Estimates for ideal, clean interfaces

P63/mcm Hf5Si3(10-10) on P63/mmc Ti(10-11) / surrogate r²SCAN+rVV10 / work per unit area to separate the interface into two free surfaces: 4.1 J/m²
A15 Nb₃Au(100)/tetragonal NbAs(001) stack / surrogate r²SCAN+rVV10 / work per unit area to separate the interface into two free surfaces: 4.2 J/m²
cubic LuS(100)/bcc Mo(100) stack / surrogate r²SCAN+rVV10 / work per unit area to separate the interface into two free surfaces: 2.4 J/m²
cubic Ba₃SnO(110)/hexagonal Ru(101̄1) stack / surrogate r²SCAN+rVV10 / work per unit area to separate the interface into two free surfaces: 1.9 J/m²
Im-3m Mo(110) on C2/c NdNbO4(22-1) / surrogate r²SCAN+rVV10 (remark: this method failed a lab check: work of separation) / work per unit area to separate the interface into two free surfaces: 1.8 J/m²
hexagonal Re(101̄1)/cubic CdF₂(110) stack / surrogate r²SCAN+rVV10 (remark: this method failed a lab check: work of separation) / work per unit area to separate the interface into two free surfaces: 1.6 J/m²
Fm-3m Tl2PtCl6(111) on I4/mmm Ba2HfS4(001) / surrogate r²SCAN+rVV10 / work per unit area to separate the interface into two free surfaces: 0.4 J/m²
Pnma ZrGe(010) on I4/mmm Sr4P2O(110) / surrogate r²SCAN+rVV10 (remark: this method failed a lab check: work of separation) / work per unit area to separate the interface into two free surfaces: 1.5 J/m²
cubic NaCl(110)/cubic ZnSe(110) stack / surrogate r²SCAN+rVV10 / work per unit area to separate the interface into two free surfaces: 0.7 J/m²
cubic Cu₃Au(100)/tetragonal MnGa(001) stack / surrogate r²SCAN+rVV10 / work per unit area to separate the interface into two free surfaces: 3.3 J/m²
tetragonal InBi(001)/tetragonal NbPd₃(001) stack / surrogate r²SCAN+rVV10 / work per unit area to separate the interface into two free surfaces: 2.3 J/m²
orthorhombic BiInO₃(010)/monoclinic As₂S₃(010) stack / surrogate r²SCAN+rVV10 / work per unit area to separate the interface into two free surfaces: 0.5 J/m²
Cmcm YSi(001) on Pm-3m LuMg(100) / surrogate r²SCAN+rVV10 / work per unit area to separate the interface into two free surfaces: 2.1 J/m²
tetragonal TaO₂(110)/orthorhombic CrB(010) stack / surrogate r²SCAN+rVV10 / work per unit area to separate the interface into two free surfaces: 3 J/m²
AgMg(110) on YF3(010) (β-YF3 structure) / surrogate r²SCAN+rVV10 (remark: this method failed a lab check: a work of adhesion's change between two substrates) / reversible work per unit area to separate the interface into two free surfaces: 0.4 J/m²
rhombohedral CaCN₂(112̄0)/rhombohedral AgScO₂(0001) stack / surrogate r²SCAN+rVV10 / work per unit area to separate the interface into two free surfaces: 1 J/m²